* rhombohedral Sc8C3NS3 (space group R-3m): ML-DFT-r2SCAN lowest plasma frequency ω_p 2.18 eV
* tetragonal AlPdRuMn (space group P-42_1m): ML-DFT-r2SCAN lowest plasma frequency ω_p 2.78 eV